Predictions of a model fitted to DFT for possibly hypothetical materials

[ML-DFT-HSE06] SiAs4Pd2Pt4 [R-3m, No. 166]: predicted Eg (with SOC) = 0.00 eV